ML estimates

We ran ML-r2SCAN+rVV10 with HSE06 band edges on Cmc21 Si2N2O(100) on P-3m1 BaMg2Sb2(0001) and found that its valence band offset of Si$_{2}$N$_{2}$O with respect to BaMg$_{2}$Sb$_{2}$ is -3.08 eV.